# Estimates from a network trained on simulations for possibly hypothetical materials (not calculations)

Calculations on CaThF₆ in P321 with ML-r2SCAN+U (remark: without LO-TO splitting) yield a highest optical phonon frequency at Γ of 482 cm-1.

Calculations on RbMgSiTe₃(511̄) in C2/m with ML-r2SCAN meta-GGA yield an ionisation energy of 4.71 eV.

Calculations on the junction between CdSSe (Se fraction 0.5) and In₀.₉₃₇₅Al₀.₀₆₂₅As₀.₆₈₇₅P₀.₃₁₂₅ grown on GaSb(001) with ML-HSE06 + SOC (remark: this method failed a lab check) yield a conduction-band offset (In₀.₉₃₇₅Al₀.₀₆₂₅As₀.₆₈₇₅P₀.₃₁₂₅ minus CdS₀.₅Se₀.₅) of -0.13 eV.

Calculations on Sr6Hf5Mn3Cu4O24 in C2/m with ML-r2SCAN+U, with HSE06's ε∞ yield an ε(0) of 26.3.

Calculations on amorphous La-doped SrO (20 cation % La) with ML-r2SCAN meta-GGA (remark: a learned potential made the glass) yield a static dielectric constant of 15.6.

With ML-r2SCAN+rVV10, we obtain for Ba₂InGaSe₅ in Cmc2₁ an electron band mass of 0.28 mₑ.

Calculations on Y₃Ga₂Al in Pnma with ML-r2SCAN meta-GGA yield a B0 of 66 GPa.

With ML-HSE06 hybrid DFT, we obtain for ZrW₂O₇ in P4₂ a predicted band gap Eg of 0.54 eV.

With an ML model of a learned potential, we obtain for amorphous Si₁₈.₂La₁₆.₃Ta₂.₆O₅₄.₁N₈.₈ a density ρ of 4.87 g/cc.

With ML-r2SCAN with hybrid band edges, we obtain for a GaN channel with an a-HfS₂ dielectric (remark: a learned potential made the glass; this method failed a lab check) a conduction band discontinuity (HfS₂ relative to GaN) of 0.98 eV.

With ML-r2SCAN meta-GGA, we obtain for TaNSb in C2/m a shear modulus of elasticity of 35.5 GPa.

Calculations on SnB₅O₇F₃ in Cmc2₁ with ML-r2SCAN meta-GGA yield an electron band mass of 3.1 mₑ.

With an ML model of a learned potential, we obtain for amorphous Si-Mg-Ti-O (cation ratio Si:Mg:Ti = 59:32:9) a density ρ of 2.53 g/cc.

With ML-r2SCAN meta-GGA, we obtain for Zr₉Cu₃Mo₁₂Pt₁₂Rh in P4/mmm an intraband plasma frequency of 3.37 eV.

With ML-r2SCAN meta-GGA, we obtain for SrMgAl4 in Imm2 a shear modulus of elasticity of 33.8 GPa.

With ML-r2SCAN+rVV10, we obtain for Ca5GeP2 in C2/c (temperature: 300) a lattice contribution to the thermal conductivity at room temperature (directional average, single isotope per element, r2SCAN + BTE) of 1.65 W m⁻¹ K⁻¹.

With an ML model of the study of adsorption in HSE06+D4 (starting from r2SCAN's structures), we obtain for AgHgSe(201) in C2/m a CO adsorption energy (HSE06+D4) of -0.23 eV.

Calculations on an InAlAs₂ channel with an a-La₀.₆Ta₀.₄O₁.₉ dielectric with ML-r2SCAN with hybrid band edges (remark: a learned potential made the glass; this method failed a lab check) yield a conduction band discontinuity (La₀.₆Ta₀.₄O₁.₉ relative to InAlAs₂) of 1.78 eV.

With ML-r2SCAN meta-GGA, we obtain for La₂Mg₂Pt₁₅ in R3̄m an E_f of -0.71 eV per atom.

Calculations on the P3̄m1 Mg₃Sb₂ (0001)/P3₁21 BaZnO₂ (011̄2) interface with ML-r2SCAN+rVV10 with HSE06 band edges yield a valence-band offset (Mg₃Sb₂ minus BaZnO₂) of 2.90 eV.

With ML-HSE06 on a learned potential's paths, we obtain for O vacancy hopping in ABW-type CsZnPO₄ in P2₁/c (ion charge: -2, path: the easiest) a diffusion energy barrier of 0.61 eV.

Calculations on Y₂SiC₄ in R3̄m with ML-r2SCAN meta-GGA yield an average linear thermal expansion coefficient at room temperature of 8.1 10⁻⁶/K.

With ML-r2SCAN meta-GGA, we obtain for Cs2Ba3Mo3Re2O20 in I-42d (temperature: 300) a lattice contribution to the thermal conductivity at room temperature (directional average, single isotope per element, r2SCAN + BTE) of 0.52 W m⁻¹ K⁻¹.

With ML-r2SCAN meta-GGA, we obtain for a dilute Zn solute in A15 W an E_sol relative to the pure solute element of 0.99 eV.

With ML-r2SCAN+rVV10, we obtain for P4₂/mnm TiO₂ (110) on top of P3̄m1 Ti₂O (0001) (remark: this method failed a lab check) a work of separation of 3.37 J m⁻².

With ML-r2SCAN+rVV10, we obtain for C2/c Cu₆Sn₅ (100) on top of P6₃/mmc CaIn₂P₂ (0001) (remark: this method failed a lab check) a work of separation of 1.78 J m⁻².

Calculations on Sr8Sb4OF2 in I4/mmm with ML-r2SCAN meta-GGA yield a r2SCAN high-frequency relative permittivity of 6.75.

Calculations on YGeTaO₆(101̄2) in P312 (from the bulk band edges) with ML-HSE06 hybrid DFT yield an ionisation energy of 8.70 eV.

Calculations on MgAlIn₂AgSe₂S₄ in Ccce with ML-HSE06 with spin-orbit coupling where it matters, averaged at 300 K, over all directions yield a direction-averaged hole mass from HSE06 of 1.23 mₑ.

With ML-r2SCAN meta-GGA, we obtain for Na₆NpO₆ in R3̄ an electron band mass of 9.3 mₑ.

With ML-r2SCAN+rVV10, we obtain for Cr2SiO8 in P-3 a predicted band gap Eg of 2.28 eV.

With ML-r2SCAN meta-GGA, we obtain for ordered Ga₀.₇₅Al₀.₂₅ in I4/mmm an E_f of 0.14 eV per atom.